Properties predicted by machine learning for known or invented materials (not simulated directly):

1. Re(0001) on IrSi(011) (MnP structure): ML-r2SCAN+rVV10 (remark: this method failed a lab check) separation work 4.16 J/m²
2. copper (111)/titanium disilicide (010) (C54 type): ML-r2SCAN+rVV10 (remark: this method failed a lab check) separation work 3.07 J/m²
3. Sb(0001) on LaGaO3(120) (orthorhombic perovskite structure): ML-r2SCAN+rVV10 (remark: this method failed a lab check) separation work 0.39 J/m²
4. silver (111)/olivine-type beryllium aluminate (100): ML-r2SCAN+rVV10 (remark: this method failed a lab check) separation work 1.17 J/m²
5. cadmium (0001)/silica (111) (α-cristobalite type): ML-r2SCAN+rVV10 (remark: this method failed a lab check) separation work 0.45 J/m²
6. gold (111)/Ta-terminated 211 MAX-type Ta2AlC (0001): ML-r2SCAN+rVV10 (remark: this method failed a lab check) separation work 4.26 J/m²
7. gallium (010)/rhombohedral trifluoride-type aluminum fluoride (11−20): ML-r2SCAN+rVV10 (remark: this method failed a lab check) separation work 0.25 J/m²
8. ruthenium aluminide (110)/Al-terminated 312 MAX-type titanium aluminum carbide 312 (0001): ML-r2SCAN+rVV10 (remark: this method failed a lab check) separation work 3.97 J/m²
9. nickel monoaluminide (110)/CuAl2-type dinickel boride (112): ML-r2SCAN+rVV10 (remark: this method failed a lab check) separation work 3.72 J/m²
10. calcium (111)/Ta-terminated ε-Fe2N-type ditantalum nitride (10−11): ML-r2SCAN+rVV10 (remark: this method failed a lab check) separation work 2.51 J/m²
11. Ta(110) on Li-ended LiAlO2(101) (γ-LiAlO2 structure): ML-r2SCAN+rVV10 (remark: this method failed a lab check) separation work 1.28 J/m²
12. NiAl(110) on PtSi(111) (MnP structure): ML-r2SCAN+rVV10 (remark: this method failed a lab check) separation work 2.68 J/m²
13. lead (001)/rock salt-type barium oxide (001): ML-r2SCAN+rVV10 (remark: this method failed a lab check) separation work 0.50 J/m²
14. iridium (001)/fluorite-type lead fluoride (110): ML-r2SCAN+rVV10 (remark: this method failed a lab check) separation work 0.86 J/m²
15. gold (001)/monoclinic tungsten trioxide-type tungsten trioxide (010): ML-r2SCAN+rVV10 (remark: this method failed a lab check) separation work 0.46 J/m²
16. CuZn (110)/C40-type vanadium disilicide (0001): ML-r2SCAN+rVV10 (remark: this method failed a lab check) separation work 2.97 J/m²
17. zinc (0001)/Zr-terminated 211 MAX-type zirconium tin carbide (0001): ML-r2SCAN+rVV10 (remark: this method failed a lab check) separation work 3.29 J/m²
18. Bi(0001) on ZrSi(210) (FeB structure): ML-r2SCAN+rVV10 (remark: this method failed a lab check) separation work 0.88 J/m²
19. tungsten (110)/carbon (111) (diamond type): ML-r2SCAN+rVV10 (remark: this method failed a lab check) separation work 2.99 J/m²
20. CuPd (110)/rock salt-type hafnium nitride (001): ML-r2SCAN+rVV10 (remark: this method failed a lab check) separation work 3.37 J/m²
21. sodium (110)/M′-fergusonite-type yttrium tantalate (−111): ML-r2SCAN+rVV10 (remark: this method failed a lab check) separation work 0.53 J/m²
22. nickel monoaluminide (110)/rhombohedral oxyfluoride-type yttrium oxyfluoride (0001): ML-r2SCAN+rVV10 (remark: this method failed a lab check) separation work 0.42 J/m²
23. gold (001)/B-type pentoxide-type niobium pentoxide (100): ML-r2SCAN+rVV10 (remark: this method failed a lab check) separation work 0.65 J/m²
24. silver (001)/Fe2P-type palladium silicide (0001): ML-r2SCAN+rVV10 (remark: this method failed a lab check) separation work 2.27 J/m²